Estimated by a model fitted to DFT

[estimated HSE06] 4H-SiC (P63mc), Sc-on-C substitution as a nearest neighbour of interstitial F: binding energy (positive if they attract) (between neutral defects) = 3.03 eV
[estimated HSE06] monoclinic HfO2 (P21/c), one Fe atom in an interstitial position with the Ca-on-Hf substitution as its nearest neighbour: binding energy (positive if they attract) (Ca_Hf(-2) + Fe_i(+3) → Ca_Hf–Fe_i(+1)) = 2.1 eV
[surrogate HSE06] monoclinic ZrO2, Cu substituting for Zr paired with Fe at an interstitial site at nearest-neighbour distance: E_B (neutral) = 5.28 eV
[ML-predicted HSE06] bixbyite In2O3, complex of Mg at an In site and S at an O site (remark: shallow levels aren't counted): ε(+5/+3) measured down from the conduction band edge = 1.5 eV